Machine-learning estimates for known or invented materials (not simulated directly)

At the ML-HSE06 + SOC level, the In0.25Ga0.75As0.3125P0.6875–In0.5Al0.25Ga0.25As0.25P0.75 heterointerface grown on Al0.25Ga0.75As(001) (remark: this method failed a lab check) shows an electron barrier from In0.25Ga0.75As0.3125P0.6875 into In0.5Al0.25Ga0.25As0.25P0.75 of 0.07 eV.
According to ML-HSE06 + SOC, the Al0.0625Ga0.9375As0.5625Sb0.4375–Cd0.1875Mg0.8125S0.4375Se0.5625 heterointerface grown on In0.4375Ga0.5625As(001) (remark: this method failed a lab check) has an electron barrier from Al0.0625Ga0.9375As0.5625Sb0.4375 into Cd0.1875Mg0.8125S0.4375Se0.5625 of 0.20 eV.
At the ML-HSE06 + SOC level, the Cd0.6875Zn0.3125Se–GaAs heterointerface grown on AlAs0.375Sb0.625(001) (remark: this method failed a lab check) shows an electron barrier from Zn0.3125Cd0.6875Se into GaAs of 0.01 eV.
According to ML-HSE06 + SOC, the AlP0.4375As0.5625–AlP0.75As0.25 heterointerface grown on Si0.25Ge0.75(001) (remark: this method failed a lab check) has an electron barrier from AlAs0.5625P0.4375 into AlAs0.25P0.75 of -0.14 eV.
According to ML-HSE06 + SOC, the In0.875Ga0.125As0.4375P0.5625–Mg0.1875Cd0.8125S heterointerface grown on In0.375Al0.625As(001) (remark: this method failed a lab check) has an electron barrier from In0.875Ga0.125As0.4375P0.5625 into Cd0.8125Mg0.1875S of 0.12 eV.
At the ML-HSE06 + SOC level, the Ga0.625In0.375As–Cd0.75Mg0.25S0.6875Se0.3125 heterointerface grown on InP(001) (remark: this method failed a lab check) shows an electron barrier from In0.375Ga0.625As into Cd0.75Mg0.25S0.6875Se0.3125 of 0.26 eV.
At the ML-HSE06 + SOC level, the Ga0.25In0.75As–In0.3125Ga0.6875As0.5625Sb0.4375 heterointerface grown on In0.375Ga0.625As(001) (remark: this method failed a lab check) shows an electron barrier from In0.75Ga0.25As into In0.3125Ga0.6875As0.5625Sb0.4375 of 0.43 eV.
According to ML-HSE06 + SOC, the In0.1875Al0.375Ga0.4375N–Zn0.75Cd0.25O heterointerface grown on Al0.25Ga0.75N(0001) (remark: this method failed a lab check) has an electron barrier from In0.1875Al0.375Ga0.4375N into Cd0.25Zn0.75O of -0.82 eV.
According to ML-HSE06 + SOC, the Al0.875In0.125N–Ga0.875Al0.125N heterointerface grown on Al0.1875Ga0.8125N(0001) (remark: this method failed a lab check) has an electron barrier from In0.125Al0.875N into Al0.125Ga0.875N of -0.49 eV.
At the ML-HSE06 + SOC level, the InP–Al0.3125In0.6875As heterointerface grown on Al0.25Ga0.75As(001) (remark: this method failed a lab check) shows an electron barrier from InP into In0.6875Al0.3125As of 0.01 eV.
According to ML-HSE06 + SOC, the GaSb0.4375As0.5625–Al0.0625In0.9375P heterointerface grown on GaAs(001) (remark: this method failed a lab check) has an electron barrier from GaAs0.5625Sb0.4375 into In0.9375Al0.0625P of -0.21 eV.
According to ML-HSE06 + SOC, the Ga0.75In0.25Sb–AlSb0.75As0.25 heterointerface grown on InP(110) (remark: this method failed a lab check) has an electron barrier from In0.25Ga0.75Sb into AlAs0.25Sb0.75 of 0.17 eV.